Estimated by a model fitted to DFT

{"formula": "zinc-blende InP", "case": "first-neighbour pair formed by Ga at a site normally held by In and interstitial H", "xc": "ML-estimated HSE06", "pair binding energy for a Fermi level at the conduction band's bottom [eV]": 0.22}
{"formula": "SiC", "case": "Ca on the Si site paired with a Si vacancy carrying total charge +2, 3C", "xc": "ML-predicted r2SCAN", "migration barrier [eV]": 5.48}
{"formula": "monoclinic HfO2", "case": "single W atom replacing Hf directly beside a single Cu interstitial", "xc": "estimated HSE06", "defect-pair binding energy for W_Hf(+1) + Cu_i(+1) → W_Hf–Cu_i(+2) [eV]": 0.16}
{"formula": "2H-WSe2", "sg": "P63/mmc", "case": "C on W's site next to La on W's site", "xc": "surrogate HSE06", "remark": "shallow levels aren't counted", "transition level below conduction band (0/-1) [eV]": 0.91}
{"formula": "hexagonal GaN", "case": "Sc substituting for Ga beside Cl on the N site", "xc": "surrogate HSE06", "binding energy (positive if they attract) (between neutral defects) [eV]": 0.26}
{"formula": "bulk 2H-WS2", "case": "O_S-Zr_W pair", "xc": "ML-HSE06", "remark": "shallow levels aren't counted", "ε(-1/-2) above the valence band maximum [eV]": 0.61}
{"formula": "monoclinic ZrO2", "sg": "P21/c", "case": "C-on-O substitution adjacent to substitutional In on the Zr site", "xc": "estimated HSE06", "binding energy with pair and constituents neutral [eV]": 3.12}
{"formula": "zinc-blende GaP", "sg": "F-43m", "case": "nearest-neighbour configuration of one Ni atom in place of a host Ga atom and N occupying one P site", "xc": "ML-HSE06", "binding energy (positive if they attract) (between neutral defects) [eV]": 0.1}